Values estimated by a neural network for known or invented materials (not calculations).

Compound  Symmetry  Theory  Result
PtAl2/Ga2AsSb(001) Schottky junction  -  ML-r2SCAN  interface energy 0.85 J/m²
BGaHf4  P4/mcc, #124  ML-r2SCAN  shear modulus 79 GPa